# Approximate values from a learned model for possibly hypothetical materials (not calculations)

compound  symmetry  theory  remark  result
Na2Mg2AlAs2P  P2/m  ML-r²SCAN  -  compression modulus 41.9 GPa
a-SiO2/(Sr,Sc)Ox/a-HfO2 (Sr:Sc = 75:25 in the interlayer)  -  ML-r²SCAN  a learned potential made the glass; this method failed a lab check; the HfO2 is largely crystalline  ΔVT -0.958 V